In place of calculations or measurements, all entries below give a machine-learned model's estimate of what the named method would yield. Some random noise has been added.

Estimated r2SCAN predicts the interface segregation energy (referenced to the dopant inside the semiconductor, negative if the best interface site attracts it) for an extra Nb atom between lattice sites placed at the amorphous Lu2O3-on-Ge(001) interface (remark: an idealized interface; a learned potential made the glass) to be about -4.38 eV.
Estimated r2SCAN segregation energy per dopant atom for the NiGe/Ge(001) heterointerface hosting one Sc atom in an interstitial position (remark: an idealized interface): -1.98 eV.
This section concerns an extra Ti atom between lattice sites at the Ge(001) face beneath a layer of PdIn (remark: an idealized interface), whose interface segregation energy (lowest-energy interface site minus semiconductor bulk site) in estimated r2SCAN is about -2.0 eV.
For one Cu atom in an interstitial position at an interface site in the Sc (hcp)/SiGe(110) stack (remark: an idealized interface), the segregation energy (negative when the best interface site is more stable than a site inside the semiconductor) at the estimated r2SCAN level of theory is -2.6 eV.
Our estimated r2SCAN estimate of the interface segregation energy (lowest-energy interface site minus semiconductor bulk site) for a single Be atom replacing Si at the junction of amorphous Al0.6Ti0.4O1.7 and Si(001) (remark: an idealized interface; a learned potential made the glass) is -0.3 eV.
As for Al on the Si sublattice at the Si(111) face beneath a layer of ReSi (remark: an idealized interface), the interfacial dopant segregation energy with estimated r2SCAN comes out at about -1.6 eV.
Estimated r2SCAN interface segregation energy (lowest-energy interface site minus semiconductor bulk site) for Ga occupying one Si site at the boundary between SiGe(001) and a film of ScGe (remark: an idealized interface): about -0.9 eV.
Modelling the Se_Ge substitutional defect at the plane of contact between Zr5Si3 (Mn5Si3 type) and Ge(110) (remark: an idealized interface) with estimated r2SCAN, one finds that the interfacial segregation energy is about -2.77 eV.
The estimated r2SCAN result for the minimum segregation energy (interface minus semiconductor interior, at the most favourable site) of the Li (bcc)/Si(001) interface with an interstitial H atom (remark: an idealized interface) is -1.7 eV.
Turning to one Co atom in an interstitial position at the interface between Ti5Si3 and Ge(001) (remark: an idealized interface), the estimated r2SCAN solute segregation energy (energy with the dopant at its preferred interface site less that with it in the semiconductor) amounts to -3.1 eV.
The estimated r2SCAN number for the interface segregation energy (referenced to the dopant inside the semiconductor, negative if the best interface site attracts it) of the Ca (fcc)/Si(001) interface with the B-on-Si substitution (remark: an idealized interface) is -0.71 eV.
The estimated r2SCAN value of the segregation energy for the Sb-on-Si substitution in the interfacial region of LaSn3/SiGe(110) (remark: an idealized interface) is -1.7 eV.
With exchange and correlation described by estimated r2SCAN, the segregation energy per dopant atom for a single C atom replacing Si at the boundary between Si(001) and a film of Ti2Ga3 (remark: an idealized interface) is -0.94 eV.
With exchange and correlation described by estimated r2SCAN, the best-site segregation energy for an extra Co atom between lattice sites at the interface of K (bcc) on Si(001) (remark: an idealized interface) is -0.8 eV.
The estimated r2SCAN segregation energy (dopant energy at the best interface site minus that inside the semiconductor) for the PtSi (MnP type)/Ge(110) heterointerface hosting an interstitial Au atom (remark: an idealized interface) is about -1.9 eV.
